All values below are estimates from a machine-learned model of what the named method would give, not calculations or measurements. Some random noise has been added.

Our surrogate HSE06 estimate of the pairing energy (isolated neutral defects minus neutral pair, positive if bound) for the W_i defect directly beside an extra F atom between lattice sites in zinc-blende BAs is 1.18 eV.
Entry for substitutional Bi on the O site paired with an interstitial Ta atom at nearest-neighbour distance in HfO2 (P21/c) (remark: all defects neutral): surrogate HSE06 binding energy = 3.4 eV.
The table lists the surrogate HSE06 pair dissociation energy (energy needed to split the neutral pair into isolated neutral defects) for the Na interstitial as a nearest neighbour of P on the Ce sublattice in CeO2 (Fm-3m) as 1.56 eV.
According to surrogate HSE06, the complex binding energy (sum of the two neutral formation energies minus that of the neutral pair) for an extra F atom between lattice sites next to a single La atom replacing Ga in zinc-blende GaP equals 1.48 eV.
Surrogate HSE06 predicts the pair binding energy for the first-neighbour pair formed by interstitial Ni and the Ti_i defect in GeO2 (P42/mnm) (remark: all defects neutral) to be 0.6 eV.
With exchange and correlation described by surrogate HSE06, the defect binding energy (pair and separate parts all uncharged, positive means bound) for Mn at an interstitial site immediately neighbouring H at a site normally held by N in AlN (P63mc) is 3.54 eV.
With surrogate HSE06, the neutral-state binding energy for a complex of one Cu atom in an interstitial position and interstitial Ni at nearest-neighbour separation in zinc-blende CdTe is 0.47 eV.
System: B at a site normally held by Ga as a nearest neighbour of Mn at an interstitial site in crystalline InGaZnO4, with Ga and Zn ordered in rows (remark: all defects neutral); functional: surrogate HSE06; pair binding energy: 1.5 eV.
For the nearest-neighbour configuration of the Mo interstitial and an extra Pt atom between lattice sites in wurtzite AlN, surrogate HSE06 gives the binding energy (cost of moving the two defects far apart, all species neutral) as 2.8 eV.
For the 1NN complex of interstitial Zn with Sr substituting for Zr in monoclinic ZrO2, we find the surrogate HSE06 binding energy (cost of moving the two defects far apart, all species neutral) to be about 5.18 eV.
In the surrogate HSE06 description of a complex of F substituting for O and an extra Au atom between lattice sites at nearest-neighbour separation in α-Al2O3, the pair dissociation energy (energy needed to split the neutral pair into isolated neutral defects) is 3.2 eV.
Next is the W_i defect adjacent to F at an interstitial site in La2O3 (P-3m1), where surrogate HSE06 puts the binding energy (energy released when two neutral defects form a neutral pair) at 4.1 eV.
If surrogate HSE06 is used for the nearest-neighbour pair of an interstitial H atom and Ga at a site normally held by Cu in cuprite Cu2O, the resulting pair binding energy (energy of the isolated neutral defects minus that of the neutral pair) is about 1.20 eV.
For the association energy (energy released on pairing, with all species neutral) for AlAs (F-43m) containing the In-on-Al substitution and the Ru_Al substitutional defect as nearest neighbours, the surrogate HSE06 value is about 0.6 eV.
If surrogate HSE06 is used for the Pd_i defect paired with Ni at an interstitial site at nearest-neighbour distance in bulk 2H-WS2, the resulting complex binding energy (sum of the two neutral formation energies minus that of the neutral pair) is 0.84 eV.
System: one Ni atom in an interstitial position immediately neighbouring one S atom in place of a host O atom in MgO (Fm-3m); functional: surrogate HSE06; neutral binding energy (referenced to the two isolated neutral defects, positive if pairing is favoured): about 0.9 eV.
Evaluating the defect-pair binding energy for one Sc atom in an interstitial position adjacent to Pd occupying one Sr site in tetragonal SrTiO3 (remark: all defects neutral) with surrogate HSE06 gives 4.5 eV.
Next is the B_i defect with a single Ru interstitial as its nearest neighbour in CdTe (F-43m), where surrogate HSE06 puts the complex binding energy (sum of the two neutral formation energies minus that of the neutral pair) at 3.66 eV.
